A fitted model's guesses for real and hypothetical materials

Task: estimate the ML-DD-r²SCANH with spin-orbit coupling result for In₄Cd₂Se₃S₅ in Cm.
Answer: predicted band gap 1.88 eV

Task: estimate the ML-hybrid DFT (HSE06) result for BiCaSrF₂ in I4mm.
Answer: predicted band gap 0.00 eV

Task: estimate the ML-hybrid DFT (HSE06) result for HgNa₂I₂Cl₂ in C2/m.
Answer: predicted band gap 3.12 eV

Task: estimate the ML-hybrid DFT (HSE06) result for AlInSr₂O₅ in Pnma.
Answer: predicted band gap 3.69 eV

Task: estimate the ML-GW (G0W0@r²SCAN) result for Zn₂Sb₂Te₃MoSe in P2₁/c.
Answer: predicted band gap 0.80 eV

Q: What does ML-hybrid DFT (HSE06) give for Na2ZrMoN4 in P21?
A: The predicted band gap is 2.69 eV.

Q: What does ML-hybrid DFT (HSE06) give for Pb₃Pu₂Y₃Cs₄Cl₂₅ in C2?
A: The predicted band gap is 3.45 eV.

Q: What does ML-hybrid DFT (HSE06) give for CO₂Se₄ in P1?
A: The predicted band gap is 2.08 eV.

Q: What does ML-hybrid DFT (HSE06) give for Pd3P2Se6S2 in P-3m1?
A: The predicted band gap is 2.11 eV.

Q: What does ML-hybrid DFT (HSE06) give for Li₂TeMoO₇ in P1̄?
A: The predicted band gap is 4.28 eV.

Task: estimate the ML-hybrid DFT (HSE06) result for MoY₁₃Gd₃KO₂₅ in P1̄.
Answer: predicted band gap 1.59 eV

Task: estimate the ML-hybrid DFT (HSE06) result for BiTlF₄ in P3.
Answer: predicted band gap 4.97 eV

Q: What does ML-hybrid DFT (HSE06) give for cesium uranyl nitrate (CsUO₂(NO₃)₃) in C2/c?
A: The predicted band gap is 4.66 eV.

Q: What does ML-hybrid DFT (HSE06) give for Mg4MnSe5 in C2/m?
A: The predicted band gap is 2.66 eV.

Q: What does ML-hybrid DFT (HSE06) give for LiGeCl₃ in R3c?
A: The predicted band gap is 4.75 eV.

Task: estimate the ML-hybrid DFT (HSE06) result for HgCu₂SiS₄ in Pnma.
Answer: predicted band gap 1.66 eV